This document contains no calculations or measurements, only machine-learned estimates of what each named method would give. Some random noise has been added.

Modelling θ-Al2O3 with Li substituting for Al sitting right next to one Ti atom in an interstitial position with ML-predicted HSE06, one finds that the neutral-pair binding energy (positive when the pair is more stable than its separate neutral parts) is 10.04 eV.
In ML-predicted r2SCAN, the segregation energy per dopant atom associated with one Sc atom in an interstitial position at the interface of Mo on Ge(111) (remark: an idealized interface) is -3.21 eV.
If you need the relaxed separation energy per unit area for the CuAu(101)/molybdenum disilicide-type WSi2(101) interface after the addition of 4.6e14 atoms/cm² of S (remark: not checked against measurements), ML-predicted r2SCAN gives 1.01 J/m2.
We consider one Cl atom in place of a host O atom directly beside an interstitial Pt atom in anatase TiO2 (remark: all defects neutral), for which the ML-predicted HSE06 defect-pair binding energy is -0.9 eV.
Note that the ML-predicted r2SCAN best-site segregation energy for an extra Mo atom between lattice sites at the LaGe/Ge(001) interface (remark: an idealized interface) is -2.08 eV.
The incremental interstitial binding energy obtained with ML-predicted HSE06 for a vacancy with three Al on neighbouring lattice sites in Ge with a single Au interstitial attached (remark: all defects neutral) is 4.50 eV.
The neutral-state binding energy for Ni at an interstitial site and the N interstitial side by side in Ge (Fd-3m), according to ML-predicted HSE06, is 1.73 eV.
The ML-predicted HSE06 result for the binding energy of substitutional Ag on the W site paired with C on the W sublattice at nearest-neighbour distance in bulk 2H-WSe2 (remark: all defects neutral) is 1.34 eV.
Checked the ML-predicted r2SCAN solute segregation energy (energy with the dopant at its preferred interface site less that with it in the semiconductor) for the CrGe/Si(111) heterointerface hosting a substitutional Zn atom (remark: an idealized interface) and got -1.89 eV.
